Formula & Space group & Functional & Remark & Result \\
\hline
Sc5Pd2Ag & Pbam, No. 55 & ML-DFT (r2SCAN) & - & −Re(ε)/Im(ε) at a wavelength of 633 nm 0.31 \\
Ag (111)/TaB (111) (CrB type) & - & ML-r²SCAN+rVV10 & this method failed a lab check & angle of contact 6 degrees \\
Eu3SnV2(PO4)6 & P1 & ML-r²SCAN+U & - & DOS spin polarization at EF 100 % \\
cubic ThSe (100) with a hexagonal Sr (10-11) overlayer & - & ML-r²SCAN+rVV10 & - & contact potential difference 0.02 eV \\
Cr4RuC2As & P-6m2, No. 187 & ML-DFT (r2SCAN) & - & interband contribution to ε2 at 1.25 eV 40.1 \\
P63/mmc GaS(0001) on 4H SiC(10-10), fit 3 & - & ML-r²SCAN+rVV10 & - & shortest film–substrate distance 2.85 Å \\
Mg3La on 6H-SiC(000-1) & - & ML-r²SCAN with HSE06 band edges & this method failed a lab check & p-type barrier height 1.40 eV \\
amorphous Si-B-Zr-Al-O (cation ratio Si:B:Zr:Al = 57:31:8:4) & - & ML-r²SCAN+rVV10 & a learned potential made the glass & average bond distance 1.603 Å \\